Read every value below as a machine-learned estimate of what the stated method would give, not as a calculation or measurement. Some random noise has been added.

The surrogate r2SCAN value of the relaxed film-substrate work of separation for the Pd(001)/Sr-ended orthorhombic perovskite-type SrSnO3(010) junction incorporating 6.1 atoms/nm² of Cl (remark: not checked against measurements) is 0.45 J/m2.
The value we adopt for the surrogate r2SCAN relaxed work of separation (cost per unit area of detaching the film, with the impurity on the more favourable face) of an overlayer of TiN(001) on α-MoB-type WB(112) with a sheet density of 1.3e15 Cl atoms per cm² at the buried interface (remark: not checked against measurements) is 1.43 J/m2.
With surrogate r2SCAN, the work of adhesion (energy per area to part the interface into relaxed surfaces, leaving the impurity where the energy is lower) for baddeleyite-type ZrO2(-111) covered first with O impurities at 1.4e15 cm⁻² and then with Ru(0001) (remark: not checked against measurements) is 0.3 J/m2.
The surrogate r2SCAN+rVV10 prediction for the relaxed interfacial work of separation of a film of Al(111) on molybdenum disilicide-type MoSi2(001) with S impurities at 9.8e14 cm⁻² at the interface (remark: this method has passed no lab check, and failed one on pairs that react) is about 0.93 J/m2.
The relaxed film-substrate work of separation for Pd(001) on RuO2(101) (rutile structure) with C at an areal density of 2.1 nm^-2 where the two meet (remark: this method has passed no lab check, and failed one on pairs that react), according to surrogate r2SCAN+rVV10, is about 1.9 J/m2.
For the Pb(111)/Si-ended caesium chloride-type RuSi(111) junction incorporating an amount of S equivalent to 1.22 ML (remark: not checked against measurements), surrogate r2SCAN gives the work of separation (relaxed separated slabs minus the joined interface, per unit area, with the impurity on its preferred side) as 0.6 J/m2.
For the interface between Ir(001) and bismite-type Bi2O3(010) containing C at a coverage of 0.56 ML (remark: not checked against measurements), surrogate r2SCAN gives the impurity-modified work of separation as about 0.37 J/m².
The surrogate r2SCAN value of the impurity-modified work of separation for an interface holding H at a dose of 8.2e14 cm^-2 between Rh(111) and IrO2(101) (rutile structure) (remark: not checked against measurements) is 1.7 J/m2.
Property: interfacial work of separation; system: the RuAl(110)/NiGe(011) (MnP structure) boundary decorated with 9.8e14 N atoms per square centimetre (remark: not checked against measurements); surrogate r2SCAN value: 1.2 J/m2.
When Ag(001)/quartz-type SiO2(0001) with 9.7e14 Cl atoms per square centimetre between film and substrate (remark: this method failed a lab check: a work of adhesion's change between two substrates) is treated with surrogate r2SCAN+rVV10, the relaxed work of separation (impurity left on the energetically preferred surface) is 0.5 J/m2.
Going by surrogate r2SCAN, the relaxed separation work for a layer of Cr(110) on a substrate of Si2N2O(110) (sinoite structure) with N at a coverage of 0.29 ML sandwiched between them (remark: not checked against measurements) should be about 1.5 J/m².
The surrogate r2SCAN+rVV10 prediction for the work of separation after relaxation of Co(0001) on B-type pentoxide-type Ta2O5(100) with Cl at a dose of 3.7e14 cm^-2 where the two meet (remark: this method failed a lab check: a work of adhesion's change between two substrates) is about 0.4 J/m².
